RuGe (#198), Al dopant on a Ge site (Al<sub>Ge</sub>) | ML-r2SCAN with HSE06 band edges (remark: further charges may be stable) | ε(-/0) − E<sub>v</sub> 0.00 eV
NbCoSi (#216), B dopant on a Si site (B<sub>Si</sub>) | ML-r2SCAN with HSE06 band edges (remark: further charges may be stable) | ε(-/0) − E<sub>v</sub> 0.13 eV
Ba4Sn3O10 (I4/mmm), K on Ba's site | ML-DD-RSH-CAM (remark: further charges may be stable) | ε(-/0) − E<sub>v</sub> 1.59 eV
Fr<sub>2</sub>MgF<sub>4</sub> (#139), missing Mg atom (v<sub>Mg</sub>) | ML-DD-RSH-CAM (remark: further charges may be stable) | ε(-/0) − E<sub>v</sub> 3.37 eV